Values estimated by a neural network (not calculations).

With ML-r2SCAN+rVV10, we obtain for 1L ZrNCl in contact with ZrSiSe a work of adhesion W_adh for rigid separation of 0.23 J/m².
Calculations on amorphous Ta71Ti15P14 with ML-r2SCAN meta-GGA (remark: a learned potential made the glass; the modulus is about 15% above a fully relaxed glass's) yield an elastic modulus of 160 GPa.
Calculations on a (001) slab of K2PbF4 (No. 14) with ML-r2SCAN meta-GGA yield a valence band maximum below the vacuum level of 5.70 eV.
Calculations on amorphous ZrO2–Ta2O5–La2O3–Sc2O3 (52.9 mol% ZrO2, 22.1 mol% Ta2O5, 14.7 mol% La2O3, 10.3 mol% Sc2O3) with ML-r2SCAN+rVV10 (remark: a learned potential made the glass) yield a mass per unit volume of 6.40 g/cm³.
With ML-r2SCAN meta-GGA, we obtain for Mg2SiSO3 (No. 47) a total (electronic + ionic) dielectric constant of 9.0.
With ML-r2SCAN+rVV10 with HSE06 band edges, we obtain for 1L WSe2 in contact with RuO2(110) (remark: this method failed a lab check) an electron injection barrier of 1.63 eV.
Calculations on PdTaNi6 (No. 7) with ML-r2SCAN, from the Fermi surface yield an average plasma frequency ω_p of 2.79 eV.
With ML-r2SCAN meta-GGA, we obtain for SiGe(VO4)2 (No. 12) an effective mass of electrons of 4.1 m₀.